| Compound | Space group | System | Theory | Remark | Result |
|---|---|---|---|---|---|
| Y2Ru2Ir3B4 | Fmmm, #69 | - | ML-r2SCAN meta-GGA | - | plasma frequency 3.24 eV |
| KTl2VCl5 | Immm | - | ML-r2SCAN+U+rVV10 | - | formation energy -1.54 eV/atom |
| NiInSn3(101) | C2/m, #12 | - | ML-r2SCAN meta-GGA | - | work function 4.21 eV |
| Ca3Pd2Pt | P4/mmm | - | ML-r2SCAN meta-GGA | - | formation energy -0.76 eV/atom |
| non-crystalline Ge–As–Se (19 at.% Ge, 4 at.% As and 77 at.% Se) | - | - | ML-HSE06 hybrid DFT | a learned potential made the glass | estimated gap without tail states 2.38 eV |
| Gd4Si4O11 | Pm, #6 | neutral V(O), O-rich growth conditions | ML-r2SCAN meta-GGA | - | formation energy 5.79 eV |
| AgNbO4 | P21/m, #11 | - | ML-HSE06 hybrid DFT | without LO-TO splitting | highest zone-center phonon frequency 883 cm-1 |
| SrGaO(BO3) | Pccn | - | ML-r2SCAN meta-GGA | - | shear modulus 26.6 GPa |